Compound, Symmetry, Method, G-modulus [GPa]
AuCu2Si2, I4/mmm, ML-DFT (PBEsol), 34.4